Machine-learning estimates, not calculations

Compound & Method & Remark & Work of separation [J/m²] \\
\hline
film of AlGaN$_{2}$(100) [wurtzite (11-20)] on Ca$_{3}$Ti$_{2}$O$_{7}$(110) & surrogate r2SCAN+rVV10 & - & 2.6 \\
P4132 Ta3Al2C(110) on Fm-3m Co2FeAl(110) & surrogate r2SCAN+rVV10 & - & 3.8 \\
film of YN(100) on cubic C(100) & surrogate r2SCAN+rVV10 & - & 1.8 \\
film of Cu$_{3}$NbSe$_{4}$(110) on ZnGa$_{2}$O$_{4}$(110) & surrogate r2SCAN+rVV10 & - & 1.2 \\
film of NbO(110) on SrP(10$\bar{1}$0) & surrogate r2SCAN+rVV10 & this method failed a lab check: work of separation & 1.6 \\
film of Ni$_{2}$B(110) on Nb$_{6}$C$_{5}$(110) & surrogate r2SCAN+rVV10 & - & 4.1 \\
film of Sb(0001) on InAs(110) & surrogate r2SCAN+rVV10 & this method failed a lab check: work of separation & 0.3 \\
P6/mmm ScB2(10-11) on Cmcm TiSi2(021) & surrogate r2SCAN+rVV10 & - & 2.8 \\